Rh$_2$SbO$_6$ in Pnnm | ML-DFT (r2SCAN) | largest principal value of ω$_p$ 1.14 eV
Ti5NiZr2 in Pm | ML-DFT (r2SCAN) | largest principal value of ω$_p$ 2.29 eV
Mg2InRh2O2 in Pmmn | ML-DFT (r2SCAN) | largest principal value of ω$_p$ 5.51 eV
Os$_3$Ce$_2$Si in R-3m | ML-DFT (r2SCAN) | largest principal value of ω$_p$ 3.04 eV